Machine-learning estimates, not calculations

With surrogate DFT-r2SCAN, we obtain for vanadium migration by the vacancy mechanism in SiC in P63mc (4H, on C's site, paired with a vacancy of C, charge -1) a migration barrier of 4.53 eV. With ML-estimated r2SCAN, we obtain for vanadium migration by the interstitial mechanism in YOF in R-3m (rhombohedral, charge +1) a migration barrier of 1.96 eV. Calculations on interstitially diffusing Lu with charge +3 in bulk 2H-MoS2 with ML-predicted HSE06 yield a migration barrier of 1.44 eV. Calculations on the Sb interstitial [-1] in tetragonal ZrO2 with ML-predicted r2SCAN yield a migration barrier of 0.98 eV. Calculations on the +4 state of interstitial Ge in rutile SnO2 with surrogate HSE06 yield a long-range migration barrier of 0.54 eV. With ML-predicted r2SCAN, we obtain for migration of interstitial Co in HfSiO4 in I41/amd (zircon-type, charge +2) a migration barrier of 0.54 eV. Calculations on interstitial P atoms with charge +5 in wurtzite BeO with ML-r2SCAN yield an activation energy for migration of 3.59 eV. With surrogate HSE06, we obtain for As hopping via vacancies in Sc2O3 in Ia-3 (bixbyite, on O's site, paired with a vacancy of O, charge +3) a long-range migration barrier of 2.03 eV.